Rough figures, taken from calculations and perturbed at random

approximate r2SCAN run on ZnO, interstitial Ta atom [+5], wurtzite (remark: In r2SCAN a form with the displaced host atom further from the guest, or the host further rearranged, lies up to 0.8 eV below the lowest compact form) finished: migration barrier (within the (0 0 1) plane) = 1.21 eV